Rough figures, taken from calculations and perturbed at random

We ran approximate r2SCAN on vacancy-assisted Sn on Ge sites (with V_Ge) with charge -4 in GeO2 (P42/mnm) (rutile) and found that its migration barrier (along [0 0 1]) is 2.86 eV.